Estimates for ideal, clean interfaces

compound, functional, remark, work of separation [J/m2]
P6/mmm NdGa2(10-11) on Fm-3m BaF2(111), estimated r²SCAN+rVV10, this method failed a lab check: work of separation, 0.68
cubic ZnSe (110)/tetragonal AuI (001) junction, estimated r²SCAN+rVV10, -, 0.17
P63/mmc Na3Sb(10-10) on P63mc CdBr2(0001) [4H polytype], estimated r²SCAN+rVV10, -, 0.26
tetragonal NbAs (101)/orthorhombic CaTi2O4 (010) junction, estimated r²SCAN+rVV10, -, 2
P42/mnm CrO2(101) on Cmmm Ta5B6(010), estimated r²SCAN+rVV10, -, 2.97
cubic AlAs (100)/trigonal Pr2O2S (01-11) junction, estimated r²SCAN+rVV10, -, 1.03
tetragonal WSi2 (101)/hexagonal Os (10-10) junction, estimated r²SCAN+rVV10, -, 5.22
tetragonal TaNi2 (110)/cubic GaAs (100) junction, estimated r²SCAN+rVV10, this method failed a lab check: work of separation, 2.42